Estimates, from a fitted model

Does anyone have the ML-estimated transverse sound velocity of Ti0.95V0.05C0.97 handy?
It's 6559 m/s.